- Fm-3m LaS(100) on Fm-3m LuS(100): ML-r2SCAN+rVV10 (remark: this method failed a lab check) work of separation 0.91 J/m²